Estimates, from a fitted model

For each compound: ML-estimated band gap [eV]; ML-estimated static dielectric constant; ML-estimated Debye θ [K]; ML-estimated heat conductivity [W/(m K)]
NaGe3As3 1.6 15.8 220 2.16
Cu0.495O0.055Ag0.4InTe2 0.8 12.4 170 1.27
P4/nmm Mg2SiO3F2 9.1 6.4 700 6.7
RbZn4Ga5S12 (rubidium zinc gallium sulfide) 3.3 9.0 290 2.11
RbCl3 (rubidium chloride) 3.3 5.6 150 0.69
CsLi2Sb (cesium lithium antimonide) 1.4 12.7 190 1.79
Sb6PdSe10S 0.9 72 170 0.89
Y3LaS6 2.4 17.2 310 1.67
Zr0.9Ti0.1NCl 2.4 17.5 310 5.2
ZrCaTe3 (zirconium calcium telluride) (Pnma) 0.58 30.6 200 0.90
KSnBiO4 (potassium tin bismuth oxide) 3.0 18.3 330 1.79
Ba2Sb1.4Bi0.6Se5 1.0 57 190 0.484
AgGaOSe 1.9 12.3 210 1.10
Fe1.9Er0.1S3 0.58 20.3 400 3.79
Mo0.1Ti0.9Se5 (molybdenum titanium selenide) 0.72 19.6 170 1.13
AlZn2PO2 2.6 9.6 460 5.9